Zn<sub>3</sub>Au<sub>4</sub>Ag<sub>2</sub> in C2/m, #12 by ML-DFT (r2SCAN) -> intraband plasma frequency 7.63 eV
Ga<sub>3</sub>Zn<sub>2</sub>Sr in P6/mmm, #191 by ML-DFT (r2SCAN) -> intraband plasma frequency 7.13 eV